Estimates for ideal, clean interfaces

hexagonal TaSi₂(101̄1) on tetragonal HfSiS(001) by ML-estimated r2SCAN+rVV10 → W_sep 1 J m-2
monoclinic Ni₃Sn₄(201̄) on rhombohedral RbHoS₂(112̄0) by ML-estimated r2SCAN+rVV10 (remark: this method failed a lab check: work of separation) → W_sep 0.93 J m-2
Fe(110)/YB₆(111) by ML-estimated r2SCAN+rVV10 (remark: this method has passed no lab check, and failed one on pairs that react) → W_sep 3.15 J m-2
P6/mmm ScB2(0001) on Fm-3m Rb2Se(111) by ML-estimated r2SCAN+rVV10 (remark: this method failed a lab check: work of separation) → W_sep 0.59 J m-2